Rough figures, taken from calculations and perturbed at random.

Based on approximate r2SCAN meta-GGA, the metastable (−2/−1) level relative to the valence band maximum for Y on Hf's site next to interstitial H in HfO2 (Pca21) is estimated at 1.7 eV.
Within the approximate r2SCAN+rVV10 with HSE06 band edges approximation, the Ec(MoSi2N4) - Ec(PbI2) for MoSi2N4 on PbI2 takes the value about 0.3 eV.
For the impurity energy at the interface relative to the Si interior of substitutional Tl on Ge or Si sites at the Si0.5Ge0.5/Si(001) interface (incorporated dose: 1.69x10^14 at/cm2) (remark: the alloy is an ordered stand-in), approximate r2SCAN meta-GGA yields -0.2 eV.
The approximate HSE06 hybrid DFT functional places the pair binding energy for neutral defects (positive means attraction) for the Te-H pair (Te_{As}–H_{i}) in zinc-blende aluminum arsenide (F-43m, no. 216) at 2.5 eV.
Approximate r2SCAN meta-GGA energy to transfer the dopant from the GaAs interior to the interface for Al- or Ga-site Be at the Al0.25Ga0.75As-on-GaAs(001) interface (incorporated dose: 0.78x10^14 at/cm2): 0.06 eV.
Our approximate r2SCAN+rVV10 with HSE06 band edges estimate of the Ec(GaSe) - Ec(antimonene) for GaSe on antimonene is about -0.08 eV.
Approximate HSE06 with spin–orbit coupling segregation energy with respect to a bulk site for Se substituting for Si on the film side of the interface between Si and amorphous Ti0.50Si0.50 (sample 24, site 10, coordinated by 5 Ti and 4 Si): -1.42 eV.
Using approximate HSE06 hybrid DFT, we find that the (−1/0) level relative to the valence band maximum for the Sr-vacancy pair (SrZr–VO) in baddeleyite (zirconia) is 4.5 eV.
Approximate r2SCAN meta-GGA minimum segregation energy for Sr-doped Pd at 400 K: about -1.40 eV.
